## Ba2GeS4 (Pnma, #62)
ML-r2SCAN results
hole mass: 1.08 m_e

## Zr2O(AsO4)2 (Cmce, #64)
ML-r2SCAN results
hole mass: 4.0 m_e